trigonal CaMg2Sb2(0001)/tetragonal Cu2ZnGeSe4(001) interface / ML-r2SCAN+rVV10 with HSE06 band edges / valence-band offset (CaMg2Sb2 minus Cu2ZnGeSe4) 0.70 eV
rhombohedral RbSmO2(0001) deposited on AlBAs2(100) [P-4m2] [zincblende (110)] / ML-r2SCAN+rVV10 (remark: this method failed a lab check) / interface separation energy 0.36 J/m2